Estimated by a model fitted to DFT

With estimated r2SCAN+rVV10, we obtain for the TbHg(100) [Pm-3m]/lanthanum tristannide (110) [Pm-3m] interface a work of interfacial separation of 2.21 J m⁻².